Crystal, Symmetry, Functional, Predicted band gap [eV]
Cs6PbBr8, R-3, ML-HSE06, 4.93
RbCu3P3O8F6, C2/c, ML-HSE06, 4.20